## Mn2AlCr3Se8 (R-3m, #166)
ML-HSE06 results
predicted band gap E_g: 1.6 eV

## TlGaAl2As4 (R3, #146)
ML-HSE06 results
predicted band gap E_g: 1.3 eV

## SrMg2Mn2(CN2)5 (P2/c, #13)
ML-HSE06 results
predicted band gap E_g: 3.9 eV

## NaDyO2 (P3_121, #152)
ML-HSE06 results
remark: 4f levels left out
predicted band gap E_g: 5.3 eV

## LaBiSnS5 (Pmc2_1, #26)
ML-HSE06 results
predicted band gap E_g: 1.0 eV

## ZnAg3Pt2F3 (Pm, #6)
ML-HSE06 results
predicted band gap E_g: 0.0 eV

## NaHgAl3Si3O12 (P-1, #2)
ML-HSE06 results
predicted band gap E_g: 4.5 eV

## Ca2Zr5Sc2RhO10 (R3, #146)
ML-HSE06 results
predicted band gap E_g: 0.1 eV